Estimates for ideal, clean interfaces

ML-predicted r2SCAN+rVV10 run on RbYS2 (10-14) (R-3m)/LaLuO3 (111) (Pnma) interface finished: work of separation = 1 J/m²
ML-predicted r2SCAN+rVV10 run on P4/mbm Ta3B2(110) on I41/amd HfSiO4(101) (remark: this method failed a lab check: work of separation) finished: work of separation = 2.4 J/m²
ML-predicted r2SCAN+rVV10 run on CoGa3 (111) (P4_2/mnm)/CaMg2As2 (10-11) (P-3m1) interface (remark: this method failed a lab check: work of separation) finished: work of separation = 1 J/m²
ML-predicted r2SCAN+rVV10 run on Cs (110) (Im-3m)/InNbO4 (010) (P2/c) interface (remark: this method failed a lab check: work of separation) finished: work of separation = 1.1 J/m²